crystal; symmetry; case; method; remark; result
amorphous Fe0.77Ni0.15B0.08 alloy; -; -; ML-r2SCAN meta-GGA; a learned potential made the glass; density 7.71 g/cm³
a-Al0.5W0.27Ge0.23O2.02; -; -; ML-r2SCAN+rVV10; a learned potential made the glass; density 4.41 g/cm³
Ba2FeTe3; Pnma; (101) surface; ML-r2SCAN meta-GGA; -; ionization potential 3.68 eV
In2GeSe; #122; boron incorporated on the germanium sublattice; ML-r2SCAN+rVV10 with HSE06 band edges; further charges may be stable; transition level above valence band (0/-1) 0.03 eV
Zr3Ir/silicon(110), with Ca segregation; -; -; ML-r2SCAN meta-GGA; -; interface energy -0.39 J/m²
Mg3Hf2TiN6; #9; -; ML-r2SCAN+rVV10; -; formation energy -1.66 eV per atom
titanium aluminide (101)/calcium fluoride (110) (fluorite type); -; -; ML-r2SCAN+rVV10 with HSE06 band edges; -; electron barrier 2.95 eV
SiO2/HfO2 (amorphous, oxide dipole layer with Na/Sr = 75/25); -; -; ML-r2SCAN meta-GGA; "a learned potential made the glass; this method failed a lab check; the HfO2 is largely crystalline"; threshold shift -1.528 V
BaP8; #2; carbon incorporated on the phosphorus sublattice; ML-r2SCAN with HSE06 band edges; further charges may be stable; transition level above valence band (0/-1) 0.55 eV
HfTa/amorphous silica gate stack; -; -; ML-r2SCAN meta-GGA; "a learned potential made the glass; this method failed a lab check"; effective work function 3.78 eV
RuSb on InGaAs2(001); -; -; ML-r2SCAN with HSE06 band edges; this method failed a lab check; electron barrier 0.00 eV
Ni host with S solute at T = 450 K; -; -; ML-r2SCAN meta-GGA; -; free energy of segregation to grain boundaries -1.27 eV
Cs2C2O4(0 1 0) surface; #14; from the bulk band edges; ML-r2SCAN+U; -; ionization potential 5.08 eV
amorphous As52Ga48 oxynitride with 39% N; -; -; an ML model of a learned potential; -; density 4.31 g/cm³
MgSnF6; #225; -; ML-r2SCAN meta-GGA; -; bulk modulus 83 GPa
2L-MnSb2S4; -; -; ML-r2SCAN+rVV10; this method failed a lab check; work of separation 0.329 J/m²
Tl(0001) on Zr-ended SrZrO3(010) (orthorhombic perovskite structure); -; -; ML-r2SCAN+rVV10 with HSE06 band edges; -; electron barrier 1.75 eV
NaCu2AgBi2F18; P21/m; -; ML-r2SCAN meta-GGA; -; static dielectric constant 8.0
a-Ge0.52In0.29Zr0.19O1.86; -; -; ML-r2SCAN meta-GGA; a learned potential made the glass; static dielectric constant 12.4
Au3Cu on ZnTe(001); -; -; ML-r2SCAN with HSE06 band edges; this method failed a lab check; electron barrier 1.25 eV
P42/mnm TaO2(110) on C2/m Al2O3(100); -; -; ML-r2SCAN+rVV10 with HSE06 band edges; this method failed a lab check; electron barrier 2.38 eV
Pb5TiO8; Cccm; -; ML-HSE06 hybrid DFT; -; electronic permittivity 5.08
SrAl2Sb2O7; #155; nitrogen incorporated on the oxygen sublattice; ML-DD-RSH-CAM; further charges may be stable; transition level above valence band (+1/0) 0.84 eV
Im-3m Cr(100) on 4H SiC(11-20); -; -; ML-r2SCAN+rVV10 with HSE06 band edges; this method failed a lab check; electron barrier 1.58 eV